compound  space group  theory  highest piezoelectric d constant for shear deformation [pC/N]
tetragonal V<sub>2</sub>Co<sub>2</sub>GaBi  I-42d  ML-r2SCAN  35
tetragonal CaNd<sub>2</sub>Ho<sub>2</sub>O<sub>7</sub>  I4mm  ML-r²SCAN+U and HSE06  6.5
Zn5TeSe4  I-4m2  ML-r²SCAN+rVV10 and r²SCAN  0.81
tetragonal BeCdS<sub>2</sub>  I-42d  ML-r2SCAN  4.2